| compound | space group | theory | bulk modulus B0 [GPa] |
|---|---|---|---|
| bismuthyl iodide | P4/nmm | ML-r2SCAN | 28.2 |
| InGaMo2Ir2 | P-31c | ML-r2SCAN | 219 |
| Ni3Ag2SbAs2 | Pmmn | ML-r2SCAN | 115 |
| In24AuSc7S48 | P1 | ML-r²SCAN+rVV10 | 52 |
| GaSn4Sb | P63mc | ML-r²SCAN+rVV10 | 46.1 |
| VZn5 | Cmmm | ML-r2SCAN | 101 |
| Sb2MoO2 | P21/m | ML-r²SCAN+rVV10 | 63 |
| Li5CuAs2 | R3m | ML-r2SCAN | 45.9 |
| GdErAlFe2Si | R3m | ML-r2SCAN | 85 |
| CaTaPt2 | P21/m | ML-r²SCAN+rVV10 | 132 |
| Cs2LiPO4 | F-43m | ML-r2SCAN | 46.9 |
| OsPdZr6 | Pn-3 | ML-r2SCAN | 128 |